Estimated by a model fitted to DFT

Pnma BaCu2S2 (100)/Fm-3m calcium selenide (100) junction
functional: ML-predicted r2SCAN+rVV10
separation work: 1 J m-2

Al(001) on YB6(111) (calcium hexaboride structure)
functional: ML-predicted r2SCAN+rVV10
remark: this method has passed no lab check, and failed one on pairs that react
ideal work of separation (W_sep): 1.6 J m-2

cerium (111) deposited on silica (101) (α-cristobalite structure)
functional: ML-predicted r2SCAN+rVV10
remark: this method failed a lab check: a work of adhesion's change between two substrates
ideal work of separation (W_sep): 0.6 J m-2

Fm-3m Rh2P(100) on I4/mmm Mn2Au(001)
functional: ML-predicted r2SCAN+rVV10
separation work: 4.1 J m-2

I4/mcm titanium diantimonide (101)/Fm-3m niobium carbide (100) junction
functional: ML-predicted r2SCAN+rVV10
separation work: 1.3 J m-2

P-6m2 zirconium monotelluride (10-10)/Cmc21 HfGeTe4 (010) junction
functional: ML-predicted r2SCAN+rVV10
remark: this method failed a lab check: work of separation
separation work: 0.3 J m-2

P6/mmm MgB2(10-11) on P-6m2 MoP(0001)
functional: ML-predicted r2SCAN+rVV10
separation work: 4.7 J m-2

Fm-3m Al(111) on P-4m2 Ga2AsP(112) [zincblende (110)]
functional: ML-predicted r2SCAN+rVV10
remark: this method failed a lab check: work of separation
separation work: 1 J m-2

Pbam Ru5Si3 (110)/Pm-3m HfIr3 (100) junction
functional: ML-predicted r2SCAN+rVV10
separation work: 5 J m-2

Pnma PtSi(011) on Pm-3m YAg(111)
functional: ML-predicted r2SCAN+rVV10
separation work: 3 J m-2

Pnma barium disilicate (100)/Fm-3m lithium antimonide (111) junction
functional: ML-predicted r2SCAN+rVV10
separation work: 0.9 J m-2

Pm-3n niobium-tin (100)/I41/amd yttrium disilicide (001) junction
functional: ML-predicted r2SCAN+rVV10
separation work: 3.1 J m-2

CuAu(101) on TiB(210) (FeB structure)
functional: ML-predicted r2SCAN+rVV10
remark: this method has passed no lab check, and failed one on pairs that react
ideal work of separation (W_sep): 3.3 J m-2

P-6m2 molybdenum phosphide (0001)/I4/mcm dimolybdenum boride (001) junction
functional: ML-predicted r2SCAN+rVV10
separation work: 5.7 J m-2

Fm-3m rhodium (100)/P-31m cadmium metaarsenate (10-12) junction
functional: ML-predicted r2SCAN+rVV10
remark: this method failed a lab check: work of separation
separation work: 1.8 J m-2

P63/mmc hafnium (10-10)/Im-3m tungsten (110) junction
functional: ML-predicted r2SCAN+rVV10
separation work: 5.2 J m-2

Ima2 Sr2In2O5 (100)/F-43m copper(I) iodide (100) junction
functional: ML-predicted r2SCAN+rVV10
separation work: 1.7 J m-2

P63/mmc Ti2GaN (0001)/P63/mmc technetium (10-11) junction
functional: ML-predicted r2SCAN+rVV10
separation work: 5.9 J m-2

P6222 tantalum digermanide (0001)/P63/mmc tungsten diselenide (0001) junction
functional: ML-predicted r2SCAN+rVV10
remark: this method failed a lab check: work of separation
separation work: 0.6 J m-2

P63/mmc AuSn (10-11)/Fm-3m manganese(II) oxide (100) junction
functional: ML-predicted r2SCAN+rVV10
remark: this method failed a lab check: work of separation
separation work: 1 J m-2

Cmcm SrSn (010)/I4/mmm TiGa3 (101) junction
functional: ML-predicted r2SCAN+rVV10
separation work: 1.2 J m-2

Pm-3m Ti3AlN (110)/I-42m Cu2ZnSiTe4 (110) junction
functional: ML-predicted r2SCAN+rVV10
remark: this method failed a lab check: work of separation
separation work: 2.9 J m-2

Pm-3m ScPt (111)/Fm-3m nickel (100) junction
functional: ML-predicted r2SCAN+rVV10
separation work: 3.7 J m-2

aluminum (001) deposited on ceria (110) (fluorite type)
functional: ML-predicted r2SCAN+rVV10
remark: this method failed a lab check: a work of adhesion's change between two substrates
ideal work of separation (W_sep): 1.7 J m-2